Task: estimate the ML-r2SCAN meta-GGA result for amorphous SiO2/HfO2 with an oxide layer of 75% Te and 25% In (remark: a learned potential made the glass; this method failed a lab check; the HfO2 is largely crystalline).
Answer: threshold shift -0.676 V

Q: What does ML-r2SCAN meta-GGA give for amorphous SiO2/HfO2 with a mixed-oxide dipole layer (75% C, 25% Be) (remark: a learned potential made the glass; this method failed a lab check; the HfO2 is largely crystalline)?
A: The threshold shift is -0.365 V.

Task: estimate the ML-r2SCAN meta-GGA result for the amorphous SiO2/HfO2 interface with 10.9×10¹⁴ promethium atoms per cm² added as an oxide layer (remark: a learned potential made the glass; this method failed a lab check; the HfO2 is largely crystalline).
Answer: threshold shift -0.546 V

Q: What does ML-r2SCAN meta-GGA give for amorphous SiO2/HfO2 with an oxide layer of 75% Th and 25% Ca (remark: a learned potential made the glass; this method failed a lab check; the HfO2 is largely crystalline)?
A: The threshold shift is -0.536 V.

Task: estimate the ML-r2SCAN meta-GGA result for amorphous SiO2/HfO2 with a mixed-oxide dipole layer (75% Cs, 25% Dy) (remark: a learned potential made the glass; this method failed a lab check; the HfO2 is largely crystalline).
Answer: threshold shift -1.769 V

Task: estimate the ML-r2SCAN meta-GGA result for amorphous SiO2/HfO2 with a mixed-oxide dipole layer (75% Sr, 25% Ra) (remark: a learned potential made the glass; this method failed a lab check; the HfO2 is largely crystalline).
Answer: threshold shift -1.192 V

Task: estimate the ML-r2SCAN meta-GGA result for amorphous SiO2/HfO2 with an oxide layer of 75% Be and 25% La (remark: a learned potential made the glass; this method failed a lab check; the HfO2 is largely crystalline).
Answer: threshold shift -0.168 V

Task: estimate the ML-r2SCAN meta-GGA result for amorphous SiO2/HfO2 with a mixed-oxide dipole layer (75% Sm, 25% Hg) (remark: a learned potential made the glass; this method failed a lab check; the HfO2 is largely crystalline).
Answer: threshold shift -0.720 V

Task: estimate the ML-r2SCAN meta-GGA result for amorphous SiO2/HfO2 with a mixed-oxide dipole layer (50% Ge, 50% Rb) (remark: a learned potential made the glass; this method failed a lab check; the HfO2 is largely crystalline).
Answer: threshold shift -1.088 V

Q: What does ML-r2SCAN meta-GGA give for an amorphous SiO2/HfO2 gate stack with AcO_x dipole layer (remark: a learned potential made the glass; this method failed a lab check; the HfO2 is largely crystalline)?
A: The threshold shift is -0.599 V.

Q: What does ML-r2SCAN meta-GGA give for an amorphous SiO2/HfO2 gate stack with TlO_x dipole layer (remark: a learned potential made the glass; this method failed a lab check; the HfO2 is largely crystalline)?
A: The threshold shift is -1.157 V.

Q: What does ML-r2SCAN meta-GGA give for amorphous SiO2/HfO2 with a mixed-oxide dipole layer (75% Ac, 25% Th) (remark: a learned potential made the glass; this method failed a lab check; the HfO2 is largely crystalline)?
A: The threshold shift is -0.552 V.

Task: estimate the ML-r2SCAN meta-GGA result for amorphous SiO2/HfO2 with a mixed-oxide dipole layer (75% Ra, 25% Na) (remark: a learned potential made the glass; this method failed a lab check; the HfO2 is largely crystalline).
Answer: threshold shift -1.380 V

Q: What does ML-r2SCAN meta-GGA give for amorphous SiO2/HfO2 with a mixed-oxide dipole layer (75% Sm, 25% Lu) (remark: a learned potential made the glass; this method failed a lab check; the HfO2 is largely crystalline)?
A: The threshold shift is -0.431 V.

Task: estimate the ML-r2SCAN meta-GGA result for amorphous SiO2/HfO2 with an oxide layer of 75% Mo and 25% Hg (remark: a learned potential made the glass; this method failed a lab check; the HfO2 is largely crystalline).
Answer: threshold shift -0.533 V

Q: What does ML-r2SCAN meta-GGA give for amorphous SiO2/HfO2 with a mixed-oxide dipole layer (50% V, 50% Ta) (remark: a learned potential made the glass; this method failed a lab check; the HfO2 is largely crystalline)?
A: The threshold shift is -0.289 V.